compound  space group  case  method  surface energy γ [J/m^2]
CuPt3Ga2  P-3m1, no. 164  (11-20) surface  ML-DFT (r2SCAN)  1.2
TlSn2I5  Pna21  (001) surface  ML-r2SCAN+rVV10  0.2